Estimates for ideal, clean interfaces

{"compound": "cubic AlAs(110)/rhombohedral RbNdSe2(10-11) junction", "method": "ML-r2SCAN+rVV10", "ideal work of separation [J m-2]": 0.37}
{"compound": "Pm-3m TmMg(100) on R-3m Sr2NI(11-20)", "method": "ML-r2SCAN+rVV10", "remark": "this method failed a lab check: work of separation", "ideal work of separation [J m-2]": 1.22}
{"compound": "fcc Pd(100)/hexagonal GdInO3(10-10) junction", "method": "ML-r2SCAN+rVV10", "remark": "this method failed a lab check: work of separation", "ideal work of separation [J m-2]": 2}
{"compound": "perovskite NdScO3(001)/tetragonal Cu2S(101) junction", "method": "ML-r2SCAN+rVV10", "ideal work of separation [J m-2]": 0.98}
{"compound": "fluorite-type DyH2(110)/B2 TiRe(100) junction", "method": "ML-r2SCAN+rVV10", "ideal work of separation [J m-2]": 3.02}
{"compound": "Fm-3m SrF2(110) on P-4m2 AlInP2(112) [zincblende (110)]", "method": "ML-r2SCAN+rVV10", "ideal work of separation [J m-2]": 1.01}
{"compound": "hexagonal NbN(10-12)/hexagonal MnSb(10-10) junction", "method": "ML-r2SCAN+rVV10", "ideal work of separation [J m-2]": 2.87}
{"compound": "cubic TiIr3(110)/hexagonal NiSb(10-11) junction", "method": "ML-r2SCAN+rVV10", "ideal work of separation [J m-2]": 3.75}
{"compound": "NaCl-type LaBi(100)/tetragonal ZnF2(100) junction", "method": "ML-r2SCAN+rVV10", "remark": "this method failed a lab check: work of separation", "ideal work of separation [J m-2]": 1.09}
{"compound": "Fm-3m Ni(111) on P63/mmc Hf3Al3C5(0001)", "method": "ML-r2SCAN+rVV10", "ideal work of separation [J m-2]": 3.98}
{"compound": "Pnma Co2Si(001) on P21/m HfTe3(001)", "method": "ML-r2SCAN+rVV10", "ideal work of separation [J m-2]": 1.34}
{"compound": "P4/nmm InBi(102) on Pbca HfO2(011)", "method": "ML-r2SCAN+rVV10", "remark": "this method failed a lab check: work of separation", "ideal work of separation [J m-2]": 0.7}
{"compound": "tetragonal CoPt(100)/cubic Nb3Sn(111) junction", "method": "ML-r2SCAN+rVV10", "ideal work of separation [J m-2]": 4.8}
{"compound": "I41/amd GdVO4(100) on Fm-3m RbCl(110)", "method": "ML-r2SCAN+rVV10", "ideal work of separation [J m-2]": 0.7}
{"compound": "Mn5Si3-type Y5Si3(10-10)/hexagonal Re(10-11) junction", "method": "ML-r2SCAN+rVV10", "ideal work of separation [J m-2]": 4.45}
{"compound": "double perovskite Ca3WO6(10-1)/cubic Ba2MgWO6(110) junction", "method": "ML-r2SCAN+rVV10", "ideal work of separation [J m-2]": 2.69}